formula, space group, functional, remark, result
Ni2Rh, "Immm, no. 71", ML-DFT (r2SCAN), -, interband ε2 (0.75 eV) 61
Sr2LaCu2, "P4/mbm, no. 127", ML-DFT (r2SCAN), -, reflectance (450 nm) 52.5 %
amorphous 69.6La2O3-26.1ZrO2-4.3Sc2O3 (mol%), -, ML-r2SCAN+rVV10, a learned potential made the glass, mean coordination of the cations 6.40
BaCa3Al16O28, "P2, no. 3", ML-DFT (r2SCAN), -, cohesive energy 6.37 eV/atom
Sc6ZrTe2Se3, C2/m, ML-r2SCAN+rVV10, -, cohesive energy with spin-orbit coupling 4.99 eV/atom
Cu2MoO3, P3, ML-DFT (r2SCAN), -, permittivity at 633 nm (ε1) 3.9
LaPdAgZn, "R3m, no. 160", ML-DFT (r2SCAN), -, resistivity times mean free path 13.8 ×10⁻¹⁶ Ω m²
HfPdIn2, "P4/mmm, no. 123", ML-DFT (r2SCAN), -, states at the Fermi level 0.393 per eV per atom